Calculated results with some random noise added

compound & space group & system & theory & complex binding energy ((Si_Hf-V_O)^{0} formed from Si_Hf^{0} + V_O^{0}, positive if bound) [eV] \\
\hline
HfO2 & No. 29 & substitutional Si on the Hf site complexed with an O-site vacancy & approximate HSE & 0.51 \\